{"compound": "HgSiSb2", "space_group": "Pna21", "method": "ML-r²SCAN", "average LTC at 300 K excluding isotope scattering, from r2SCAN Boltzmann transport calculations [W/m-K]": 1.18}